Surrogate-model predictions

Q: What does ML-predicted HSE give for interstitial Fe diffusion in SiC (carborundum) (P63mc, no. 186) (4H, singly positive)?
A: The migration barrier is 2.39 eV.